According to ML-r2SCAN+rVV10 with HSE06 band edges, RuAl(110) on NaTaO3(010) (orthorhombic perovskite structure) has a barrier height ΦBn of 0.36 eV.